| compound | functional | remark | Young's modulus [GPa] |
|---|---|---|---|
| a-Co42Fe35Hf12P11 (at.%) | ML-r2SCAN | a learned potential made the glass; the modulus is about 15% above a fully relaxed glass's | 149 |
| melt-quenched amorphous Zr10Sb33Te25Se32 (at.%) | ML-r²SCAN+rVV10 | a learned potential made the glass | 23.3 |
| melt-quenched amorphous (SiO2)0.7(Nb2O5)0.131(La2O3)0.119(SrO)0.05 | ML-r²SCAN+rVV10 | a learned potential made the glass | 66 |
| amorphous Si58Al25Cr17 oxynitride with 5% N | ML-r²SCAN+rVV10 | a learned potential made the glass | 79 |
| amorphous In69Si31 oxide | ML-r²SCAN+rVV10 | a learned potential made the glass | 93 |
| amorphous Si76Al15Ca9 oxide | ML-r²SCAN+rVV10 | a learned potential made the glass | 70 |
| melt-quenched amorphous SiO2–SnO2–GeO2 (61 mol% SiO2, 25 mol% SnO2, 14 mol% GeO2) | ML-r²SCAN+rVV10 | a learned potential made the glass | 65 |
| melt-quenched amorphous (Al2O3)0.739(TiO2)0.261 | ML-r²SCAN+rVV10 | a learned potential made the glass | 158 |
| amorphous Zn63As20Sn17 oxide | ML-r²SCAN+rVV10 | a learned potential made the glass | 93 |
| melt-quenched amorphous (ZnO)0.7(GeO2)0.23(WO3)0.07 | ML-r²SCAN+rVV10 | a learned potential made the glass | 81 |
| melt-quenched amorphous Te43Se57 (at.%) | ML-r²SCAN+rVV10 | a learned potential made the glass | 15.9 |
| melt-quenched amorphous (Y2O3)0.212(PbO)0.352(ZrO2)0.291(GeO2)0.145 | ML-r²SCAN+rVV10 | a learned potential made the glass | 73 |
| amorphous Nb52Mn28La20 oxide | ML-r²SCAN+rVV10 | a learned potential made the glass | 67 |
| melt-quenched amorphous (ZrO2)0.718(B2O3)0.173(Al2O3)0.109 | ML-r²SCAN+rVV10 | a learned potential made the glass | 120 |
| amorphous Si75Ca17Sr8 oxide | ML-r²SCAN+rVV10 | a learned potential made the glass | 65 |
| melt-quenched amorphous Ga28Se54S18 (at.%) | ML-r²SCAN+rVV10 | a learned potential made the glass | 24.1 |
| melt-quenched amorphous Ni74N26 (at.%) | ML-r2SCAN | a learned potential made the glass; the modulus is about 15% above a fully relaxed glass's | 116 |
| amorphous Sn62Mg31Mo7 oxide | ML-r²SCAN+rVV10 | a learned potential made the glass | 123 |
| melt-quenched amorphous (Al2O3)0.364(ZrO2)0.485(Nb2O5)0.152 | ML-r²SCAN+rVV10 | a learned potential made the glass | 132 |
| melt-quenched amorphous (Nb2O5)0.37(TeO2)0.63 | ML-r²SCAN+rVV10 | a learned potential made the glass | 58 |
| melt-quenched amorphous (GeO2)0.621(La2O3)0.13(HfO2)0.249 | ML-r²SCAN+rVV10 | a learned potential made the glass | 84 |
| melt-quenched amorphous (ZrO2)0.68(HfO2)0.19(MgO)0.08(TeO2)0.05 | ML-r²SCAN+rVV10 | a learned potential made the glass | 134 |
| amorphous B51H23N26 at 2.272 g/cm³ | ML-r²SCAN+rVV10 | a learned potential made the glass | 253 |
| melt-quenched amorphous (Y2O3)0.585(SiO2)0.305(Ta2O5)0.11 | ML-r²SCAN+rVV10 | a learned potential made the glass | 107 |
| melt-quenched amorphous Bi15Te19S66 (at.%) | ML-r²SCAN+rVV10 | a learned potential made the glass | 16.9 |
| melt-quenched amorphous Ge31As35S34 (at.%) | ML-r²SCAN+rVV10 | a learned potential made the glass | 32.3 |
| amorphous Ge24Sn10Sb5Se61 | ML-r²SCAN+rVV10 | a learned potential made the glass | 20.2 |
| melt-quenched amorphous (GeO2)0.813(In2O3)0.07(ZnO)0.118 | ML-r²SCAN+rVV10 | a learned potential made the glass | 61 |
| melt-quenched amorphous (SnO2)0.519(HfO2)0.314(In2O3)0.081(ZnO)0.086 | ML-r²SCAN+rVV10 | a learned potential made the glass | 129 |
| amorphous Si71B21P8 oxide | ML-r²SCAN+rVV10 | a learned potential made the glass | 52.6 |
| melt-quenched amorphous Si45B41H14 (2.191 g/cc) | ML-r²SCAN+rVV10 | a learned potential made the glass | 129 |
| amorphous La56Ba26Mo18 oxide | ML-r²SCAN+rVV10 | a learned potential made the glass | 57 |